Surrogate-model predictions

{"formula": "GeO2", "case": "interstitial As atom [-1], rutile", "xc": "ML-predicted HSE06", "energy barrier for diffusion (excluding formation) [eV]": 0.94}